Estimates from a network trained on simulations for known or invented materials:

Within ML-r²SCAN+rVV10, tetragonal yttrium oxyiodide [P4/nmm, No. 129] (temperature: 300) is found to have an average LTC at room temperature excluding isotope scattering, from r2SCAN Boltzmann transport calculations of 6.2 W m⁻¹ K⁻¹.
Within ML-DFT (r2SCAN), tetragonal LiYS2 [P4_2/mnm, No. 136] is found to have an average LTC at room temperature excluding isotope scattering, from r2SCAN Boltzmann transport calculations of 4.1 W m⁻¹ K⁻¹.
Within ML-r²SCAN+rVV10, rhombohedral BaHgS2 [R3m, No. 160] (temp. 300 K) is found to have a lattice thermal conductivity κ_pure of isotopically pure material of 1.23 W m⁻¹ K⁻¹.
Within ML-r²SCAN+rVV10, monoclinic Mg2CdTe3 [Cc, No. 9] is found to have an average LTC at room temperature excluding isotope scattering, from r2SCAN Boltzmann transport calculations of 4.6 W m⁻¹ K⁻¹.
Within ML-DFT (r2SCAN), hexagonal Ag3CuBa2Ge2S8 [P-6, No. 174] is found to have an average LTC at room temperature excluding isotope scattering, from r2SCAN Boltzmann transport calculations of 0.59 W m⁻¹ K⁻¹.
trigonal RbSbO3 [P-31c, No. 163] (temp. 300 K) was studied in ML-DFT (r2SCAN), where its lattice thermal conductivity κ_pure of isotopically pure material equals 5.8 W m⁻¹ K⁻¹.
K2Li14Zr3O14 [Immm] (at 300 K) was studied in ML-DFT (r2SCAN), where its lattice thermal conductivity κ_pure of isotopically pure material equals 2.83 W m⁻¹ K⁻¹.
monoclinic ZnMoO4·H2O [C2/c, No. 15] (temp. 300 K) was studied in ML-DFT (r2SCAN), where its lattice thermal conductivity κ_pure of isotopically pure material equals 2.06 W m⁻¹ K⁻¹.
Within ML-DFT (r2SCAN), monoclinic BiSb3O6 [P2_1, No. 4] (temp. 300 K) is found to have a lattice thermal conductivity κ_pure of isotopically pure material of 0.96 W m⁻¹ K⁻¹.
Within ML-DFT (r2SCAN), monoclinic BiAt [C2/m, No. 12] (temp. 300 K) is found to have a lattice thermal conductivity κ_pure of isotopically pure material of 0.68 W m⁻¹ K⁻¹.
Within ML-DFT (r2SCAN), triclinic Zn4Mn2AcTeF13 [P-1, No. 2] is found to have an average LTC at room temperature excluding isotope scattering, from r2SCAN Boltzmann transport calculations of 1.54 W m⁻¹ K⁻¹.
Within ML-DFT (r2SCAN), monoclinic UScPb2S6 [P2_1/c, No. 14] (temp. 300 K) is found to have a lattice thermal conductivity κ_pure of isotopically pure material of 0.98 W m⁻¹ K⁻¹.
monoclinic AcLi6Sb3 [P2_1/c, No. 14] (temp. 300 K) was studied in ML-r²SCAN+rVV10, where its lattice thermal conductivity κ_pure of isotopically pure material equals 1.32 W m⁻¹ K⁻¹.
Within ML-r²SCAN+rVV10, orthorhombic HfRbKO3 [Pnma, No. 62] (temperature: 300) is found to have an average LTC at room temperature excluding isotope scattering, from r2SCAN Boltzmann transport calculations of 2.09 W m⁻¹ K⁻¹.
Within ML-DFT (r2SCAN), monoclinic EuCaO4 [P2_1/m, No. 11] is found to have an average LTC at room temperature excluding isotope scattering, from r2SCAN Boltzmann transport calculations of 4.7 W m⁻¹ K⁻¹.
monoclinic SrEuSbF [P2_1/c, No. 14] (temp. 300 K) was studied in ML-DFT (r2SCAN), where its lattice thermal conductivity κ_pure of isotopically pure material equals 1.66 W m⁻¹ K⁻¹.